Estimates only: a machine-learned model predicted what each named method would give, and no value below is a calculation or measurement. Some random noise has been added.

Next is an extra Au atom between lattice sites at the boundary between Si(001) and a film of ScIn3 (remark: an idealized interface), where ML-r2SCAN puts the minimum segregation energy (interface minus semiconductor interior, at the most favourable site) at -3.3 eV.
For Ru on the Sr sublattice immediately neighbouring one Ti atom in an interstitial position in SrTiO3 (I4/mcm), the ML-HSE06 pair binding energy (energy of the isolated neutral defects minus that of the neutral pair) is about 4.77 eV.
Here the interface segregation energy for N on the Si sublattice at the interface that Si(001) forms with amorphous Zr0.6Tm0.4O1.54N0.17 (remark: an idealized interface; a learned potential made the glass) is given by ML-r2SCAN as about -2.5 eV.
We consider the Pt(111)/Pt-ended delafossite-type PtCoO2(0001) interface after the addition of 0.71 ML of O (remark: this method has passed no lab check, and failed one on pairs that react), for which the ML-r2SCAN+rVV10 relaxed work of separation (impurity left on the energetically preferred surface) is about 2.76 J/m².
Note that the ML-r2SCAN interface segregation energy (referenced to the dopant inside the semiconductor, negative if the best interface site attracts it) for substitutional Sb on the Si site at the interface of Si(001) with an overlayer of Zr5Ge3 (Mn5Si3 type) (remark: an idealized interface) is about -0.72 eV.
System: interstitial H at the interface of Si(110) with an overlayer of NiAl (remark: an idealized interface); functional: ML-r2SCAN; dopant segregation energy (positive if the dopant prefers the semiconductor interior to every interface site): -1.32 eV.
Question: For a substitutional Zn atom at the boundary between Ge(110) and a film of NiSi (remark: an idealized interface), what is the interfacial segregation energy (energy at the preferred interface site, taking the semiconductor interior as zero) in ML-r2SCAN? Answer: about -0.63 eV.
The neutral-state binding energy obtained with ML-HSE06 for the nearest-neighbour pair of H on the O sublattice and one Sb atom in place of a host O atom in Cu2O (Pn-3m) is about 0.59 eV.
Within the ML-HSE06 approximation, the vacancy-dopant cluster binding energy (amount by which the neutral cluster lies below all its isolated neutral parts) for the vacancy-dopant cluster B2MgV in germanium takes the value about 1.9 eV.
If ML-r2SCAN is used for the C_i defect at the SiGe(001) face beneath a layer of Rh (remark: an idealized interface), the resulting solute segregation energy (energy with the dopant at its preferred interface site less that with it in the semiconductor) is -1.4 eV.
For Si (Fd-3m) with the Si vacancy sitting right next to Br occupying one Si site, ML-HSE06 gives the defect-pair binding energy (all species neutral, positive for attraction) as 3.06 eV.
We report the ML-HSE06 pair binding energy (neutral charge states, negative if unbound) for the Ag interstitial with the Cu interstitial as its nearest neighbour in polar orthorhombic HfO2 as about 0.50 eV.
